Approximate values: calculated results with some random noise added.

Approximate HSE06 hybrid DFT | Ge on (111) Si with C substitution for either Ge or Si at the interface (1.95×10¹⁴/cm²) | segregation energy (from the interior of Ge) | -0.19 eV
With exchange and correlation described by approximate r2SCAN meta-GGA, the segregation energy (from the interior of In0.25Ga0.75As) for silicon substituted for gallium or indium at the interface between In0.25Ga0.75As and the GaAs(001) substrate (0.78×10¹⁴/cm²) is 0.1 eV.
Our approximate HSE06 hybrid DFT estimate of the partition energy (inside AlAs less inside GaAs) for N in place of As at the interface of AlAs on GaAs(001) (1.56×10¹⁴ per cm²) is about -1.13 eV.
In the case of the Cl_Te–V_Cd center in cadmium(II) telluride (CdTe), the transition level below conduction band (+1/-1) from approximate HSE06 hybrid DFT is 1.76 eV.
Our approximate r2SCAN+rVV10 with HSE06 band edges estimate of the hole barrier from the lower sheet into the upper for an In2Se3-tet/PtSeTe heterobilayer (remark: this method failed a lab check: barrier for holes) is about 0.86 eV.
For P in place of As at the interface of Al0.5Ga0.5As on GaAs(001) (0.78×10¹⁴ per cm²), the segregation energy (from the interior of Al0.5Ga0.5As) expected from approximate r2SCAN meta-GGA is about 0.0 eV.
Method: approximate dielectric-dependent hybrid + spin-orbit coupling; property: hole barrier from the first layer into the second; structure: the CaZr0.75Sn0.25O3–barium titanate heterointerface, pseudomorphic on BaTiO3(001); value: about -0.87 eV.
In the case of Ru2B3 in contact with 3C-SiC(110) (remark: this method failed its lab check), the hole barrier from approximate r2SCAN with HSE06 band edges is 1.40 eV.
Our approximate r2SCAN+rVV10 with HSE06 band edges estimate of the conduction offset (film less substrate) for indium monoselenide (0001) (P-6m2)/tetragonal lead titanate (100) is -1.5 eV.
The predicted electron barrier from the lower sheet into the upper for a Mo0.25W0.75S2/hafnium diselenide heterobilayer, using approximate r2SCAN+rVV10 with HSE06 band edges, is 0.70 eV.
Evaluating the segregation energy (from the interior of Si) for substitutional Sn on the Si site at the GaP/Si(001) interface (1.69×10¹⁴/cm²) with approximate HSE06 hybrid DFT gives about -0.07 eV.
Within approximate HSE06 hybrid DFT, the binding energy (positive if they attract) (B_Si(-1) + Fe_i(+1) → B_Si–Fe_i(0)) for the B_Si–Fe_i center in elemental silicon (Si) comes to 1.0 eV.
